Machine-learning estimates for known or invented materials:

[ML-r2SCAN with HSE06's shift] amorphous boron bismuth zirconium oxide (B0.47Bi0.4Zr0.13O1.565) (remark: a learned potential made the glass; this method failed a lab check): predicted Eg (Tauc) = 4.02 eV
[ML-r2SCAN with HSE06's shift] amorphous Si52Ca28Zr20 oxide (remark: a learned potential made the glass; this method failed a lab check): predicted Eg (Tauc) = 5.82 eV
[ML-r2SCAN with HSE06's shift] amorphous aluminum silicon boron strontium oxide (Al0.6Si0.19B0.16Sr0.05O1.57) (remark: a learned potential made the glass; this method failed a lab check): predicted Eg (Tauc) = 6.18 eV
[ML-r2SCAN with HSE06's shift] amorphous Bi61Si7Fe32 (remark: a learned potential made the glass; this method failed a lab check): predicted Eg (Tauc) = 1.37 eV
[ML-r2SCAN with HSE06's shift] amorphous Nb44P43B13 oxynitride with 14% N (remark: a learned potential made the glass; this method failed a lab check): predicted Eg (Tauc) = 3.75 eV
[ML-r2SCAN with HSE06's shift] amorphous hafnium lanthanum titanium oxide (Hf0.57La0.26Ti0.17O1.87) (remark: a learned potential made the glass; this method failed a lab check): predicted Eg (Tauc) = 4.51 eV
[ML-r2SCAN with HSE06's shift] amorphous W46Hf25Zr17Nb12 oxide (remark: a learned potential made the glass; this method failed a lab check): predicted Eg (Tauc) = 4.16 eV
[ML-r2SCAN with HSE06's shift] amorphous Ge31Te46Se23 (remark: a learned potential made the glass; this method failed a lab check): predicted Eg (Tauc) = 0.74 eV
[ML-r2SCAN with HSE06's shift] amorphous B58Ba27Si15 oxide (remark: a learned potential made the glass; this method failed a lab check): predicted Eg (Tauc) = 6.54 eV
[ML-r2SCAN with HSE06's shift] amorphous tantalum zirconium germanium oxide (Ta0.59Zr0.35Ge0.06O2.295) (remark: a learned potential made the glass; this method failed a lab check): predicted Eg (Tauc) = 4.78 eV
[ML-r2SCAN with HSE06's shift] amorphous niobium barium lanthanum oxide (Nb0.43Ba0.3La0.27O1.78) (remark: a learned potential made the glass; this method failed a lab check): predicted Eg (Tauc) = 4.81 eV
[ML-r2SCAN with HSE06's shift] amorphous lanthanum aluminum zirconium oxide (La0.56Al0.36Zr0.08O1.54) (remark: a learned potential made the glass; this method failed a lab check): predicted Eg (Tauc) = 5.44 eV
[ML-r2SCAN with HSE06's shift] a-Se-Pb-Ge (19 at.% Pb and 2 at.% Ge, balance Se) (remark: a learned potential made the glass; this method failed a lab check): predicted Eg (Tauc) = 1.14 eV
[ML-r2SCAN with HSE06's shift] amorphous phosphorus yttrium lanthanum oxide (P0.68Y0.21La0.11O2.18) (remark: a learned potential made the glass; this method failed a lab check): predicted Eg (Tauc) = 6.98 eV
[ML-r2SCAN with HSE06's shift] amorphous As11Ge6Se57Te26 (remark: a learned potential made the glass; this method failed a lab check): predicted Eg (Tauc) = 1.07 eV
[ML-r2SCAN with HSE06's shift] a-Hf19.4Si12Al3.9O57N7.8 (remark: a learned potential made the glass; this method failed a lab check): predicted Eg (Tauc) = 4.78 eV